Estimates for ideal, clean interfaces

the TaNi2(001)/Ir(111) interface was studied in surrogate r²SCAN+rVV10, where its work of separation (WoS) equals 4.83 J m⁻². Within surrogate r²SCAN+rVV10, the HfW2(100)/AgCoO2(10-10) interface (remark: this method failed a lab check: work of separation) is found to have a work of separation (WoS) of 3.12 J m⁻². the Os(10-10)/YCuS2(100) interface was studied in surrogate r²SCAN+rVV10 (remark: this method failed a lab check: work of separation), where its work of separation (WoS) equals 1.78 J m⁻². Within surrogate r²SCAN+rVV10, the ZrGe2(001)/Hf5Ge3(10-10) interface is found to have a work of separation (WoS) of 3.32 J m⁻². Within surrogate r²SCAN+rVV10, P6/mmm ThNi2(10-10) on P63/mmc Sr(10-11) is found to have a work of separation (WoS) of 2.47 J m⁻². the TiN(001)/V-terminated VB2(0001) interface was studied in surrogate r²SCAN+rVV10 (remark: this method has passed no lab check, and failed one on pairs that react), where its interfacial cleavage energy equals 3.18 J m⁻². Within surrogate r²SCAN+rVV10, the CuAl2(101)/SrNbO3(100) interface is found to have a work of separation (WoS) of 1.82 J m⁻². I4/mcm W2B(211) on Fd-3m Ge(100) was studied in surrogate r²SCAN+rVV10 (remark: this method failed a lab check: work of separation), where its work of separation (WoS) equals 2.85 J m⁻². Within surrogate r²SCAN+rVV10, the Nb(100)/ZnSiN2(100) interface (remark: this method failed a lab check: work of separation) is found to have a work of separation (WoS) of 2.9 J m⁻². the AlB2(0001)/Pb(110) interface was studied in surrogate r²SCAN+rVV10, where its work of separation (WoS) equals 1.06 J m⁻². the Nb3Ge(110)/ZnAl2S4(110) interface was studied in surrogate r²SCAN+rVV10 (remark: this method failed a lab check: work of separation), where its work of separation (WoS) equals 2.33 J m⁻². Within surrogate r²SCAN+rVV10, the PrH2(110)/Ba3SnO(110) interface is found to have a work of separation (WoS) of 0.8 J m⁻². Within surrogate r²SCAN+rVV10, the Ti2N(110)/Ta2Si(101) interface is found to have a work of separation (WoS) of 4.28 J m⁻². the Ni3Si(110)/NdHg(111) interface was studied in surrogate r²SCAN+rVV10, where its work of separation (WoS) equals 3.34 J m⁻². Within surrogate r²SCAN+rVV10, Pm-3m TmAu(100) on Fd-3m MgCu2(111) is found to have a work of separation (WoS) of 2.85 J m⁻². Fm-3m Pb(110) on Pbcn Rh2S3(010) was studied in surrogate r²SCAN+rVV10 (remark: this method failed a lab check: work of separation), where its work of separation (WoS) equals 1.52 J m⁻². the Sn(100)/TiH2(112) interface was studied in surrogate r²SCAN+rVV10, where its work of separation (WoS) equals 1.44 J m⁻². Within surrogate r²SCAN+rVV10, the Ti3Al(10-10)/LuPO4(100) interface (remark: this method failed a lab check: work of separation) is found to have a work of separation (WoS) of 1.29 J m⁻². Fm-3m Cu(111) on Fm-3m K2PtCl6(110) was studied in surrogate r²SCAN+rVV10 (remark: this method failed a lab check: work of separation), where its work of separation (WoS) equals 0.55 J m⁻². Within surrogate r²SCAN+rVV10, the ZnPdF6(01-12)/LiO(11-20) interface is found to have a work of separation (WoS) of 1.83 J m⁻². Within surrogate r²SCAN+rVV10, the Os(0001)/PbO(001) interface (remark: this method failed a lab check: a work of adhesion's change between two substrates) is found to have an interfacial cleavage energy of 1.07 J m⁻². Within surrogate r²SCAN+rVV10, the Au(110)/Nb2C(011) interface is found to have a work of separation (WoS) of 3.07 J m⁻². the BaAg5(10-10)/Mo2B(101) interface was studied in surrogate r²SCAN+rVV10, where its work of separation (WoS) equals 2.57 J m⁻². the ZnCr2O4(100)/CuCrO2(1-102) interface was studied in surrogate r²SCAN+rVV10, where its work of separation (WoS) equals 1.47 J m⁻².